Surrogate-model predictions

At the surrogate HSE level, migration of the chromium interstitial in germanium (Ge) (+3 charge state) shows a migration barrier of 1.01 eV.

According to ML-estimated HSE, As on Zn's site next to B on In's site in InGaZnO4 (P2/m) (an ordered alloy) (remark: shallow levels aren't counted) has a (3+/2+) CTL above the VBM of 1.73 eV.

At the estimated r²SCAN level, titanium-vacancy-assisted migration of titanium-site arsenic in titanium (Ti) (#194) (hcp) shows a migration barrier of 1.01 eV.

According to ML-HSE, Se on O's site next to interstitial H in bixbyite In2O3 (Ia-3) has an association energy for E_F at midgap (positive if bound) of 0.1 eV.